Predictions of a model fitted to DFT for real and hypothetical materials (not calculations).

When orthorhombic SrZrO3(010) with a hexagonal Mg(0001) overlayer is calculated with ML-r²SCAN+rVV10 (remark: this method failed a lab check), the work of separation is 0.9 J/m².